## V7Au in Fm-3m, (111) surface
ML-DFT (r2SCAN) results
surface energy γ: 2.6 J m-2